ML-r²SCAN+rVV10 gives the (331) surface of MnZn2 (Fd-3m) a surface energy of 1.64 J/m2.
ML-r²SCAN+U predicts that NiSc2O4 (Cc) has a hole mass of 5.6 m_e.
ML-DFT (r2SCAN) predicts that CuMn₂C₂ (I4/mmm, #139) has an estimated band gap of 0.00 eV.
ML-DFT (r2SCAN) predicts that CaMg₂BeH₂O₅ (I4/mmm, #139) has a hole mass of 2.07 m_e.
ML-r²SCAN+U predicts that K₂MgF₆ (Fm3̄m, #225) has a shear modulus of 11.6 GPa.
ML-DFT (r2SCAN) predicts that the (111) surface of Ta6Co16Ge7 (Fm-3m) has a surface energy of 2.27 J/m2.
ML-hybrid DFT (HSE06) gives BaCaTiO₄ (P2₁/m, #11) an electronic permittivity of 3.18.
ML-DFT (r2SCAN) predicts that Na₃CuTa₃NbO₁₂ (R3, #146) has an energy of formation of -2.69 eV/atom.
ML-hybrid DFT (HSE06) gives Ba2SiO4 (P21/m) an electronic permittivity of 2.98.
ML-r²SCAN+rVV10 gives GaTi₄Te₈ (F4̄3m, #216) a shear modulus of 24.7 GPa.
ML-DFT (r2SCAN) predicts that Y2RuCuC (P4/mmm) has an estimated band gap of 0.00 eV.
ML-r²SCAN+rVV10 predicts that Ba2UI (R-3m) has an estimated band gap of 0.00 eV.